Rough figures, taken from calculations and perturbed at random

With approximate HSE06, we obtain for substitutional tin on the indium sublattice beside sulfur in place of one phosphorus atom in zinc-blende InP (F-43m) a binding energy associated with S_P(+1) + Sn_In(+1) → S_P–Sn_In(+2) of -0.49 eV. Calculations on a complex of the oxygen vacancy and a vacant oxygen site in hexagonal La2O3 with approximate HSE06 yield an energy gain upon v_O(0) + v_O(+1) → v_O–v_O(+1) of -0.12 eV. Calculations on the Mn interstitial carrying total charge +3 in Sc2O3 (Ia-3) (bixbyite, unpaired electrons: 4) with approximate r2SCAN yield a rate-limiting migration barrier (in all three dimensions) of 1.09 eV. Calculations on the nearest-neighbour configuration of Cu on the Zn sublattice and Ga substituting for Zn in wurtzite ZnO (P63mc) with approximate HSE06 yield a reaction energy gain for Cu_Zn(0) + Ga_Zn(+1) → Cu_Zn–Ga_Zn(+1) of 0.11 eV.